Estimates, from a fitted model

Columns: ML-estimated C44 [GPa]; ML-estimated total thermal conductivity [W/(m K)]
TlCu, 24.4 38.7
CaMn13, 75 5.2
MgSb2Pb3O9, 54 1.77
B0.2Mn2.5Ga, 89 7.4
Hf0.3Zr0.7V2, 22.6 13.1
K2.95Rb0.05NaCr2O8, 14.9 1.76
CrAsO4, 84 8.7
MnCoRu, 134 26.1
LuCo2B2C, 60 24.0
Zn0.95Mg0.05, 37.9 64
CsSc2CdF9, 23.5 1.38
ZnSiNiO4, 67 3.38
Mn3Ga2(GeO4)3, 77 3.94
Sr13Cr2Si3Au4O28, 42.8 1.36
Al0.8Rh0.5Co5.82W0.88, 152 21.1
ErHg3, 29.1 24.7